# A fitted model's guesses for possibly hypothetical materials (not first-principles results)

[ML-HSE06 hybrid DFT] AuCsTe [#51]: estimated band gap = 1.85 eV
[ML-HSE06 hybrid DFT] Dy4SiGe3O14 [#227] (remark: 4f levels left out): estimated band gap = 5.35 eV